Estimated by a model fitted to DFT

ML-predicted r²SCAN+rVV10 predicts that the tetragonal FePt (001)/monoclinic Nb$_{2}$Se$_{3}$ (10$\bar{1}$) interface has a work of separation W$_{sep}$ of 2.11 J/m^2.
ML-predicted r²SCAN+rVV10 gives the cubic HfRu (100)/orthorhombic PbCl$_{2}$ (100) interface (remark: this method failed a lab check: work of separation) a work of separation W$_{sep}$ of 1.72 J/m^2.
ML-predicted r²SCAN+rVV10 predicts that the fcc Cu (111)/rhombohedral KNdS$_{2}$ (0001) interface (remark: this method failed a lab check: work of separation) has a work of separation W$_{sep}$ of 0.41 J/m^2.
ML-predicted r²SCAN+rVV10 predicts that the bcc Cs (110)/rhombohedral KTbS$_{2}$ (10$\bar{1}$4) interface (remark: this method failed a lab check: work of separation) has a work of separation W$_{sep}$ of 0.59 J/m^2.
ML-predicted r²SCAN+rVV10 predicts that the olivine-type BeAl$_{2}$O$_{4}$ (100)/orthorhombic Sr$_{2}$Sn (101) interface has a work of separation W$_{sep}$ of 2.46 J/m^2.
ML-predicted r²SCAN+rVV10 predicts that the hexagonal Tc (0001)/cubic KZnF$_{3}$ (110) interface (remark: this method failed a lab check: work of separation) has a work of separation W$_{sep}$ of 0.94 J/m^2.
ML-predicted r²SCAN+rVV10 predicts that the orthorhombic perovskite SrNbO$_{3}$ (010)/cubic GaAs (100) interface (remark: this method failed a lab check: work of separation) has a work of separation W$_{sep}$ of 1.54 J/m^2.
ML-predicted r²SCAN+rVV10 predicts that Pbcn W2C(010) on Fm-3m Ir(111) has a work of separation W$_{sep}$ of 5.66 J/m^2.
ML-predicted r²SCAN+rVV10 predicts that Fm-3m Pt(111) on Pm-3m YMg(111) has a work of separation W$_{sep}$ of 4.48 J/m^2.
ML-predicted r²SCAN+rVV10 gives the cubic Cu$_{3}$TaS$_{4}$ (110)/orthorhombic BaAu$_{2}$P$_{4}$ (001) interface a work of separation W$_{sep}$ of 0.89 J/m^2.
ML-predicted r²SCAN+rVV10 gives the NaCl-type TbAs (100)/C-type Lu$_{2}$Si$_{2}$O$_{7}$ (110) interface (remark: this method failed a lab check: work of separation) a work of separation W$_{sep}$ of 0.85 J/m^2.
ML-predicted r²SCAN+rVV10 gives the tetragonal MoSi$_{2}$ (001)/NaCl-type InTe (100) interface a work of separation W$_{sep}$ of 1.37 J/m^2.